Surrogate-model predictions for known or invented materials.

formula & space group & case & method & WF [eV] \\
\hline
YMo2Al4B & I4/mmm & (001) surface & ML-r²SCAN & 3.49 \\